{"formula": "Cu(IO3)2·2H2O", "sg": "P2_1/c", "xc": "ML-DFT-r2SCAN", "direction-averaged coefficient of linear thermal expansion (CLTE) at 300 K [×10⁻⁶ K⁻¹]": 17.0}
{"formula": "Sc3Ag2Mo", "sg": "P2_1/m", "xc": "ML-DFT-r2SCAN", "formation energy [eV/atom]": -0.15}
{"formula": "Ba3SO6", "sg": "R-3", "case": "(01-12) surface", "xc": "ML-r2SCAN+rVV10", "surface energy σ [J m-2]": 0.69}
{"formula": "CaSeF6", "sg": "R-3", "xc": "ML-DFT-r2SCAN", "optical dielectric constant calculated with r2SCAN": 2.34}